ML-r2SCAN with HSE06's shift gives amorphous 58.7Al₂O₃–41.3MgO (mol%) (remark: a learned potential made the glass; this method failed a lab check) an estimated band gap energy by the Tauc method of 5.16 eV.